Learned estimates of DFT results for known or invented materials (not first-principles results)

- Pb3Sb2O6 in R-3c: ML-r²SCAN+U hole effective mass 1.5 mₑ
- amorphous B32Sb21In5Te42: ML-r²SCAN+rVV10 (remark: a learned potential made the glass) tensile modulus 33 GPa